Task: estimate the ML-DFT-r2SCAN result for K3NiO2 (P42/mnm).
Answer: estimated band-gap energy 0.9 eV

Task: estimate the ML-r2SCAN+rVV10 result for BiAl₁₄Ca₂₄Sb₂₈P (P1̄, No. 2).
Answer: estimated band-gap energy 0.7 eV